ML estimates for known or invented materials (not simulated directly)

Pt3Sn(111)/monolayer MoSi2N4 by ML-r2SCAN+rVV10 with HSE06 band edges (remark: this method failed a lab check) => electron injection barrier 0.95 eV
Nb2CS2/monolayer SnS by ML-r2SCAN+rVV10 with HSE06 band edges (remark: this method failed a lab check) => electron injection barrier 1.90 eV